Neural-network predictions

We ran ML-r2SCAN+rVV10 on I4$_{1}$/amd TiO$_{2}$(112)/P6$_{3}$/m Si$_{3}$N$_{4}$(0001) (remark: this method failed a lab check) and found that its work of separation is 2.62 J/m².
When EuFeGe (P2$_{1}$/c, No. 14) is calculated with ML-DFT-HSE06, the predicted band gap is 0.00 eV.
When amorphous In0.8La0.2O1.5 on monolayer MoS2 is calculated with ML-r2SCAN with hybrid band edges (remark: a learned potential made the glass; this method failed a lab check), the electron barrier is 0.14 eV.
We ran ML-r2SCAN+rVV10 on Th5OsTe4 (P4/m) and found that its shear modulus is 31.4 GPa.
When the TaNi$_{2}$Ga/BeTe(110) interface is calculated with ML-r2SCAN with HSE06 band edges (remark: this method failed a lab check), the electron barrier is 1.73 eV.
When YTa$_{63}$N$_{64}$ (Fm$\bar{3}$m, No. 225) is calculated with ML-DFT-r2SCAN, the resistivity at 300 K is 48 μΩ cm.
When Ba$_{2}$Ca$_{5}$Al$_{9}$In$_{4}$ (R3m, No. 160) is calculated with ML-DFT-r2SCAN, the shear modulus is 33.2 GPa.
When Ti$_{5}$Mn$_{4}$Ir (P4/mmm, No. 123) is calculated with ML-DFT-r2SCAN, the formation energy is -0.32 eV/atom.